README: all listed values are machine-learned estimates of what the stated method would give and should not be cited as calculations or measurements. Some random noise has been added.

System: Ta-ended tungsten carbide-type TaN(10-11) covered first with 0.27 ML of Al and then with Co(0001) (remark: not checked against measurements); functional: surrogate r2SCAN; impurity-modified work of separation: 3.9 J/m².
The surrogate HSE06 prediction for the binding energy (positive if they attract) (between neutral defects) of a nearest-neighbor V_N–Mnᵢ pair in hexagonal boron nitride is 3.4 eV.
Q: What is the surrogate HSE06 complex binding energy (neutral defects, positive if bound) for an Ag–Ta defect pair (Ag_Sn–Ta_i) in rutile tin dioxide (P42/mnm, #136)? A: about 6.8 eV.
Surrogate r2SCAN predicts the segregation energy (energy change on moving the dopant from inside the semiconductor to its most stable interface site) for one Mn atom in an interstitial position at the Al/Ge(001) interface (remark: an idealized interface) to be -2.86 eV.
The surrogate HSE06 prediction for the binding energy E_b (energy released on pairing) for neutral pair from neutral constituents of a vacancy of Ge next to Ba on Si's site in zinc-blende SiGe (F-43m, an ordered alloy) is about 3.1 eV.
Note on Cu(001) bonded to W2C(111) with N at a coverage of 3/4 ML in between (remark: this method has passed no lab check, and failed one on pairs that react): relaxed film-substrate work of separation with surrogate r2SCAN+rVV10 is 2.1 J/m².
With exchange and correlation described by surrogate r2SCAN, the relaxed work of adhesion for W(110) deposited over a sheet density of 1.1e15 O atoms per cm² on Pd2Si(0001) (remark: not checked against measurements) is 0.80 J/m².
